| Compound | Space group | System | Method | Remark | Result |
|---|---|---|---|---|---|
| V(110) on NaTaO3(120) (orthorhombic perovskite structure) | - | - | ML-r2SCAN+rVV10 with HSE06 band edges | - | n-type Schottky barrier -0.04 eV |
| SrTi(BO3)2 | R-3 | - | ML-r2SCAN | - | predicted E_g 3.28 eV |
| RbCs2NaI4 | P2/m | - | ML-r2SCAN+rVV10 | - | average electron effective mass 0.35 m_0 |
| Mg2Er/AlAs(110) stack | - | - | ML-r2SCAN with HSE06 band edges | this method failed a lab check; 4f levels left out | n-type Schottky barrier 0.59 eV |
| BAsO4 | P2/c | - | ML-G0W0 with spin-orbit coupling | - | predicted E_g 7.03 eV |
| CuS2 on c-BN(001) | - | - | ML-r2SCAN with HSE06 band edges | this method failed a lab check | n-type Schottky barrier 3.42 eV |
| junction between BaxPb1−xSnO3 (x = 0.5) and AgNbxSb1−xO3 (x = 0.75), (001) orientation, at the in-plane lattice constant of LaAl0.5Y0.5O3 | - | - | an ML model of a dielectric-dependent hybrid with spin–orbit coupling | this method failed a lab check | conduction band step from Ba0.5Pb0.5SnO3 to AgNb0.75Sb0.25O3 -0.25 eV |
| amorphous Si51Ta43Al6 oxide | - | - | ML-r2SCAN | a learned potential made the glass | formation energy -2.94 eV atom⁻¹ |
| BaCaS2 | R-3m | - | ML-r2SCAN+rVV10 | - | average electron effective mass 0.45 m_0 |
| PdSn4/GaN(000-1) stack | - | - | ML-r2SCAN with HSE06 band edges | this method failed a lab check | n-type Schottky barrier 1.27 eV |
| BaRh5B3 | C2 | - | ML-r2SCAN | - | E_form -0.45 eV atom⁻¹ |
| YVS4 | Cmcm, no. 63 | Mn substituting for Y | ML-r2SCAN with HSE06 band edges | further charges may be stable | trap level E_t − E_v (0/1-) 1.10 eV |